ML estimates for possibly hypothetical materials (not simulated directly)

interface between CoAl(110) and SnO2(110) by ML-r2SCAN+rVV10 with HSE06 band edges → electron barrier -0.31 eV
amorphous Si79Yb17Ti4 oxide by ML-r2SCAN (remark: a learned potential made the glass) → formation energy -2.95 eV/atom
Zn2Zr3O8 (P63mc), (10-12) surface by ML-r2SCAN+rVV10 → surface energy 1.29 J/m²
SrLaZnRuO6 (Pc) by ML-r2SCAN+rVV10 → hole mass 5.4 m_e
rhombohedral As2 Ni4 Y1 (R-3m) by ML-r2SCAN → plasma frequency 3.99 eV
monoclinic Bi12 Co1 Ir2 Pt1 (C2/m) by ML-r2SCAN → phonon-limited resistivity at 300 K 78 μΩ cm
glassy As–Te (55 at.% As and 45 at.% Te) by an ML model of a learned potential → density 5.28 g/cm³
orthorhombic Ca1 Cu1 Ga1 (Pnma) by ML-r2SCAN → formation energy -0.37 eV per atom
rhombohedral B1 C16 Mg8 O48 V7 (R-3) by ML-r2SCAN+U → shear modulus 65 GPa
glassy Ba0.56Sc0.18Ta0.16Sn0.1Ox by ML-r2SCAN with HSE06's shift (remark: a learned potential made the glass; this method failed a lab check) → estimated Tauc gap 4.82 eV
cubic Al7 Cr1 (Fm-3m) by ML-r2SCAN → formation energy -0.04 eV per atom
As in Pd at 500 K by ML-r2SCAN → free energy of segregation to grain boundaries -0.68 eV
film of CoSn2(110) on NbRuSb(110) by ML-r2SCAN+rVV10 with HSE06 band edges (remark: this method failed a lab check) → electron barrier 0.35 eV
Ge(111) contacted by IrTe2 by ML-r2SCAN with HSE06 band edges (remark: this method failed a lab check) → electron barrier 0.63 eV
InP–GaSb0.6875As0.3125 heterointerface grown on InP(001) by ML-HSE06 with spin–orbit coupling (remark: this method failed a lab check) → electron barrier from the first layer into the second 0.26 eV
interface between Cu3Au(111) and B-terminated VB2(0001) by ML-r2SCAN+rVV10 (remark: this method failed a lab check) → work of separation 3.11 J/m²
SiC2N4(110)/CoAl(111) stack, fit 3 by ML-r2SCAN+rVV10 (remark: this method failed a lab check) → work of separation 1.35 J/m²
crystalline Ir3Ti on an a-HfSiO4 substrate, interfacial oxygen 2 nm⁻² by ML-r2SCAN (remark: a learned potential made the glass) → unrelaxed work of separation 1.90 J/m²
monoclinic Bi1 Cu1 O2 (P21/m), substitutional N impurity at the O site by ML-HSE06 (remark: further charges may be stable) → transition level above valence band (0/-1) 0.37 eV
film of ScPt(110) on AlInP2(100) [zincblende (110)] by ML-r2SCAN+rVV10 with HSE06 band edges (remark: this method failed a lab check) → electron barrier 0.84 eV
MnHfO3 (Pnma), (001) surface by ML-r2SCAN → surface energy 1.32 J/m²
Fe3NiN (Pm-3m), (110) surface by ML-r2SCAN → work function 3.86 eV
hexagonal magnesium telluride(11-24) slab (P63/mmc), from the bulk band edges by ML-r2SCAN+rVV10 → ionization energy 5.14 eV
orthorhombic Dy2 Er1 Sb4 Y1 (Cmmm) by ML-r2SCAN+rVV10 → shear modulus 42.2 GPa